Estimated by a model fitted to DFT

ML-estimated r²SCAN+rVV10 predicts that a film of C15 ZrW<sub>2</sub>(100) on tetragonal BaWO<sub>4</sub>(001) (remark: this method failed a lab check: work of separation) has an ideal work of separation of 1.82 J m-2.

ML-estimated r²SCAN+rVV10 predicts that a film of orthorhombic W<sub>2</sub>C(111) on cubic HfN(100) has an ideal work of separation of 3.64 J m-2.

ML-estimated r²SCAN+rVV10 predicts that R-3m Y2C(0001) on I4/mcm TiSb2(112) has an ideal work of separation of 2.43 J m-2.

ML-estimated r²SCAN+rVV10 predicts that a film of cubic Li<sub>2</sub>S(110) on SiO<sub>2</sub>(100) (P4<sub>1</sub>2<sub>1</sub>2) has an ideal work of separation of 2.05 J m-2.